Machine-learning estimates, not calculations

crystal & system & functional & remark & transition level above valence band (-1/-2) [eV] \\
\hline
4H-SiC & O–Be defect pair (O_i–Be_C) & ML-estimated HSE06 & shallow levels aren't counted & 2.41 \\